# Surrogate-model predictions for materials that may not exist (not first-principles results)

| Compound | Symmetry | System | Method | Remark | Result |
|---|---|---|---|---|---|
| Cr4SiTe8 | F-43m | - | ML-HSE06 hybrid DFT | - | estimated band gap 0.00 eV |
| tetragonal MnPtPO6 | P42nm, No. 102 | - | ML-r2SCAN+U | - | mean electron mass 1.49 m_e |
| Ti5InGa2 | I4/mcm | (100) surface | ML-r2SCAN meta-GGA | - | adsorption energy of O by r2SCAN -3.61 eV |
| double-layer Nb2BrTe4 | - | - | ML-r2SCAN+rVV10 | this method failed a lab check | work of separation 0.353 J/m² |